# Estimates from a network trained on simulations for real and hypothetical materials

According to ML-r2SCAN+rVV10, a-ZrSrO$_{x}$N$_{y}$ (Zr:Sr = 65:35, O:N = 69:31) (remark: a learned potential made the glass) has a Young's modulus (Y) of 95 GPa. At the ML-r2SCAN+rVV10 level, amorphous Te55Nb30Y15 oxide (remark: a learned potential made the glass) shows a Young's modulus (Y) of 57 GPa.